Values estimated by a neural network for real and hypothetical materials (not simulated directly).

When the (112) surface plane of tetragonal VRhIrGa [I4̄m2, no. 119] is calculated with ML-r2SCAN, the work function Φ is 4.7 eV.